Estimated by a model fitted to DFT

| Formula | Theory | Work of interfacial separation [J/m²] |
|---|---|---|
| C2/m AlNbO₄(001)/Fm3̄m GeTe(111) | estimated r2SCAN+rVV10 | 0.35 |